According to ML-r²SCAN+rVV10 with HSE06 band edges, the NbN (100)/MoSi2N4 monolayer contact (remark: this method failed a lab check) has a Schottky barrier Φn of -0.15 eV.
According to ML-r²SCAN+rVV10 with HSE06 band edges, the Rh (111)/Bi2Te3 monolayer contact (remark: this method failed a lab check) has a Schottky barrier Φn of -0.59 eV.
At the ML-r²SCAN+rVV10 with HSE06 band edges level, the TaS2/ZrSe3 monolayer contact (remark: this method failed a lab check) shows a Schottky barrier Φn of 1.10 eV.
At the ML-r²SCAN+rVV10 with HSE06 band edges level, the Pb (110)/arsenene monolayer contact (remark: this method failed a lab check) shows a Schottky barrier Φn of 0.57 eV.
At the ML-r²SCAN+rVV10 with HSE06 band edges level, monolayer PtSe2 on NbC(100) (remark: this method failed a lab check) shows a Schottky barrier Φn of 0.55 eV.
At the ML-r²SCAN+rVV10 with HSE06 band edges level, the TiC (100)/MoSi2N4 monolayer contact (remark: this method failed a lab check) shows a Schottky barrier Φn of 0.77 eV.
According to ML-r²SCAN+rVV10 with HSE06 band edges, monolayer WSSe (S side down) on AuIn2(111) (remark: this method failed a lab check) has a Schottky barrier Φn of 0.42 eV.
At the ML-r²SCAN+rVV10 with HSE06 band edges level, the Nb2CS2/HfSe2 monolayer contact (remark: this method failed a lab check) shows a Schottky barrier Φn of 0.88 eV.
At the ML-r²SCAN+rVV10 with HSE06 band edges level, the CoSi2 (111)/PtSe2 monolayer contact (remark: this method failed a lab check) shows a Schottky barrier Φn of 0.89 eV.
At the ML-r²SCAN+rVV10 with HSE06 band edges level, the Pt (111)/PtTe2 monolayer contact (remark: this method failed a lab check) shows a Schottky barrier Φn of 1.02 eV.
According to ML-r²SCAN+rVV10 with HSE06 band edges, monolayer GaTe on Fe(100) (remark: this method failed a lab check) has a Schottky barrier Φn of 0.70 eV.
At the ML-r²SCAN+rVV10 with HSE06 band edges level, the HfSiS/Bi2Te3 monolayer contact (remark: this method failed a lab check) shows a Schottky barrier Φn of -0.31 eV.
According to ML-r²SCAN+rVV10 with HSE06 band edges, the Cu (100)/BiOCl monolayer contact (remark: this method failed a lab check) has a Schottky barrier Φn of -0.37 eV.
According to ML-r²SCAN+rVV10 with HSE06 band edges, monolayer MoS2 on CoSi2(110) (remark: this method failed a lab check) has a Schottky barrier Φn of 0.58 eV.
At the ML-r²SCAN+rVV10 with HSE06 band edges level, the ZrC (100)/ZrNCl monolayer contact (remark: this method failed a lab check) shows a Schottky barrier Φn of 0.05 eV.
At the ML-r²SCAN+rVV10 with HSE06 band edges level, the Au (111)/PdSe2 monolayer contact (remark: this method failed a lab check) shows a Schottky barrier Φn of 0.87 eV.